Within ML-r²SCAN, a (010) slab of Mn-Co-Ni-Al compound MnCo₃NiAl₄ (space group Cmmm, orthorhombic) is found to have a work function of 4.7 eV. Within ML-r²SCAN+rVV10 with HSE06 band edges, a Mg atom occupying a K lattice site (MgK) in potassium copper arsenide K₅CuAs₂ (space group P6₃/mmc, hexagonal) (at the allowed chemical potentials that minimize its formation energy) (remark: further charges may be stable) is found to have a defect formation energy at mid-gap of 0.9 eV. molybdenum trioxide (space group Pa3̄, cubic) (300 K) was studied in ML-r²SCAN, where its isotope-pure lattice thermal conductivity (LTC) equals 4 W/m-K. a film of Pt(001) on NiGe(011) was studied in ML-r²SCAN+rVV10 (remark: this method failed a lab check), where its separation work equals 3.6 J/m^2.